Estimated by a model fitted to DFT

{"compound": "Fm-3m NiSi2(110) on Fd-3m Ca2Nb2O7(110)", "method": "ML-r2SCAN+rVV10", "remark": "this method failed a lab check: work of separation", "work of separation [J/m²]": 0.82}
{"compound": "cubic VTc(110) covered by trigonal IrGe4(10-11)", "method": "ML-r2SCAN+rVV10", "work of separation [J/m²]": 3.49}
{"compound": "cubic InAs(110) covered by orthorhombic RbO(013)", "method": "ML-r2SCAN+rVV10", "work of separation [J/m²]": 0.4}
{"compound": "Fdd2 Y3Ge5(011) on Cmcm YGe3(010)", "method": "ML-r2SCAN+rVV10", "work of separation [J/m²]": 2.13}
{"compound": "cubic Pd(110) covered by tetragonal MoSi2(001)", "method": "ML-r2SCAN+rVV10", "work of separation [J/m²]": 4.74}
{"compound": "Ccce AuSn4(110) on Fm-3m MgO(100)", "method": "ML-r2SCAN+rVV10", "remark": "this method failed a lab check: work of separation", "work of separation [J/m²]": 0.36}
{"compound": "tetragonal BaTiO3(100) covered by cubic TiIr3(110)", "method": "ML-r2SCAN+rVV10", "remark": "this method failed a lab check: work of separation", "work of separation [J/m²]": 2.25}
{"compound": "trigonal TiSe2(0001) covered by tetragonal CoPt(001)", "method": "ML-r2SCAN+rVV10", "work of separation [J/m²]": 1.67}
{"compound": "tetragonal NbAs(103) covered by orthorhombic NiGe(001)", "method": "ML-r2SCAN+rVV10", "work of separation [J/m²]": 2.2}
{"compound": "orthorhombic IrGe(001) covered by cubic Rh(111)", "method": "ML-r2SCAN+rVV10", "work of separation [J/m²]": 3.65}
{"compound": "tetragonal NdSF(001) covered by tetragonal ZnIn2Se4(100)", "method": "ML-r2SCAN+rVV10", "work of separation [J/m²]": 0.3}
{"compound": "tetragonal Pt3Ge(112) covered by cubic Cs(110)", "method": "ML-r2SCAN+rVV10", "work of separation [J/m²]": 1.43}
{"compound": "cubic BaF2(111) covered by tetragonal Gd2BiO2(103)", "method": "ML-r2SCAN+rVV10", "remark": "this method failed a lab check: work of separation", "work of separation [J/m²]": 0.86}
{"compound": "cubic ZnS(110) covered by hexagonal Ti(10-10)", "method": "ML-r2SCAN+rVV10", "remark": "this method failed a lab check: work of separation", "work of separation [J/m²]": 2.62}
{"compound": "orthorhombic Pt2Ge3(001) covered by cubic Co2MnGa(110)", "method": "ML-r2SCAN+rVV10", "work of separation [J/m²]": 2.76}
{"compound": "rhombohedral Sb2TeSe2(0001) covered by cubic BeSe(110)", "method": "ML-r2SCAN+rVV10", "work of separation [J/m²]": 0.25}
{"compound": "Fm-3m Li2S(111) on F-43m CdS(111)B", "method": "ML-r2SCAN+rVV10", "work of separation [J/m²]": 0.86}
{"compound": "Im-3m W(100) on I-42d CuBS2(103)", "method": "ML-r2SCAN+rVV10", "remark": "this method failed a lab check: work of separation", "work of separation [J/m²]": 2.87}
{"compound": "Fm-3m PbTe(110) on Im-3 IrSb3(110)", "method": "ML-r2SCAN+rVV10", "work of separation [J/m²]": 0.98}
{"compound": "cubic ZrC(100) covered by hexagonal ZrTe(10-10)", "method": "ML-r2SCAN+rVV10", "work of separation [J/m²]": 0.59}
{"compound": "Pnma LaRhO3(100) on R-3 CaSnO3(10-14)", "method": "ML-r2SCAN+rVV10", "work of separation [J/m²]": 2.23}
{"compound": "orthorhombic YGe3(010) covered by cubic Au(111)", "method": "ML-r2SCAN+rVV10", "work of separation [J/m²]": 2.67}
{"compound": "cubic C(111) covered by cubic TiW(110) [bcc (110)]", "method": "ML-r2SCAN+rVV10", "remark": "this method failed a lab check: work of separation", "work of separation [J/m²]": 6.67}
{"compound": "cubic PrH2(110) covered by tetragonal FeNi(100)", "method": "ML-r2SCAN+rVV10", "work of separation [J/m²]": 2.42}